Estimates from a network trained on simulations for materials that may not exist (not calculations)

ZnBeMo2N4 (I-4)
functional: ML-GW (G0W0@r2SCAN)
bandgap calculated with spin–orbit coupling (SOC): 1.18 eV